# Properties predicted by machine learning (not first-principles results)

ML-r2SCAN+D3 run on a-Ga10Ge9Se81 (remark: a learned potential made the glass) finished: formation energy = -0.14 eV/atom
ML-r2SCAN+D3 run on amorphous Ge10Se84Te6 (remark: a learned potential made the glass) finished: formation energy = 0.02 eV/atom
ML-r2SCAN+D3 run on a-As27S42Sb26Te5 (remark: a learned potential made the glass) finished: formation energy = -0.07 eV/atom
ML-r²SCAN run on a-La0.53Si0.3Sc0.17O1.65 (remark: a learned potential made the glass) finished: formation energy = -3.47 eV/atom
ML-r2SCAN+D3 run on a-As28Se10Si7Te55 (remark: a learned potential made the glass) finished: formation energy = 0.06 eV/atom
ML-r2SCAN+D3 run on amorphous As14Se60Te26 (remark: a learned potential made the glass) finished: formation energy = 0.07 eV/atom
ML-r²SCAN run on a-SiScAlOxNy (Si:Sc:Al = 52:45:3, O:N = 94:6) (remark: a learned potential made the glass) finished: formation energy = -3.12 eV/atom
ML-r²SCAN run on amorphous As84Mg16 oxide (remark: a learned potential made the glass) finished: formation energy = -1.98 eV/atom
ML-r2SCAN+D3 run on a-As11S86Si3 (remark: a learned potential made the glass) finished: formation energy = -0.04 eV/atom
ML-r2SCAN+D3 run on a-As19Ge9S54Si18 (remark: a learned potential made the glass) finished: formation energy = -0.37 eV/atom
ML-r2SCAN+D3 run on a-Ge12Se52Te36 (remark: a learned potential made the glass) finished: formation energy = 0.00 eV/atom
ML-r²SCAN run on amorphous As41Mg31Sr28 oxynitride with 33% N (remark: a learned potential made the glass) finished: formation energy = -2.03 eV/atom
ML-r2SCAN+D3 run on a-Ga10Ge27S56Se7 (remark: a learned potential made the glass) finished: formation energy = -0.37 eV/atom
ML-r2SCAN+D3 run on a-Se0.9Te0.1 (remark: a learned potential made the glass) finished: formation energy = 0.09 eV/atom
ML-r2SCAN+D3 run on a-As19Ge8Se73 (remark: a learned potential made the glass) finished: formation energy = -0.04 eV/atom
ML-r²SCAN run on amorphous Si71Y29 oxynitride with 38% N (remark: a learned potential made the glass) finished: formation energy = -2.40 eV/atom
ML-r2SCAN+D3 run on a-Ga10Ge55Sb11Se24 (remark: a learned potential made the glass) finished: formation energy = -0.12 eV/atom
ML-r²SCAN run on a-Al0.44Ta0.3Si0.26O1.93 (remark: a learned potential made the glass) finished: formation energy = -3.00 eV/atom
ML-r2SCAN+D3 run on a-S0.8As0.2 (remark: a learned potential made the glass) finished: formation energy = 0.02 eV/atom
ML-r2SCAN+D3 run on a-Ga11Ge9S80 (remark: a learned potential made the glass) finished: formation energy = -0.18 eV/atom
ML-r2SCAN+D3 run on a-Ga15Ge11S67Si7 (remark: a learned potential made the glass) finished: formation energy = -0.46 eV/atom
ML-r²SCAN run on a-SiAlOxNy (Si:Al = 63:37, O:N = 64:36) (remark: a learned potential made the glass) finished: formation energy = -2.23 eV/atom
ML-r²SCAN run on amorphous Si66Y34 oxynitride with 37% N (remark: a learned potential made the glass) finished: formation energy = -2.48 eV/atom
ML-r²SCAN run on a-SiAlTiOxNy (Si:Al:Ti = 48:42:10, O:N = 68:32) (remark: a learned potential made the glass) finished: formation energy = -2.35 eV/atom